Properties predicted by machine learning (not calculations)

| crystal | space group | case | functional | result |
|---|---|---|---|---|
| Ir | Im-3m | dilute Au solute | ML-r2SCAN | heat of solution from its element 1.5 eV |
| Co2 Y5 Zn1 | I4/mcm | (001) surface | ML-r2SCAN | work function 3.5 eV |